Surrogate-model predictions

Within ML-predicted r2SCAN+rVV10, I4/mcm V5Si3(101) on P4/mmm FePt(001) is found to have a work of separation (WoS) of 4.84 J m-2.